A fitted model's guesses for known or invented materials:

ScAs2 (space group P21/m, #11) | ML-DFT-r2SCAN | bulk modulus B: 83 GPa
Fe2LuP (space group Fm-3m, #225) | ML-DFT-r2SCAN | bulk modulus B: 160 GPa
Nb2CrSi6 (space group C222, #21) | ML-DFT-r2SCAN | bulk modulus B: 180 GPa
Mn5O2N4 (space group C2/m) | ML-DFT-r2SCAN | bulk modulus B: 153 GPa
CaMgO2 (space group Pmmn, #59) | ML-r²SCAN+U | bulk modulus B: 135 GPa
Fe2AuGe4 (space group R-3m) | ML-DFT-r2SCAN | bulk modulus B: 98 GPa
SrHg7PbCu7F32 (space group P2, #3) | ML-r²SCAN+U | bulk modulus B: 72 GPa
Ba6Bi4Ir3O21 (space group P-6, #174) | ML-r²SCAN+rVV10 | bulk modulus B: 98 GPa